Calculated results with some random noise added

Q: What does approximate r2SCAN give for the -4 state of vacancy-mediated Ti_Hf (V_Hf partner) in HfO2 (polar orthorhombic)?
A: The activation energy for migration (along [0 0 1]) is 2.39 eV.